Machine-learning estimates, not calculations

compound & functional & remark & work of interfacial separation per unit area [J/m2] \\
\hline
Ag(111)–LiYF₄(101) (scheelite type) interface & ML-r2SCAN+rVV10 & this method failed a lab check: a work of adhesion's change between two substrates & 0.39 \\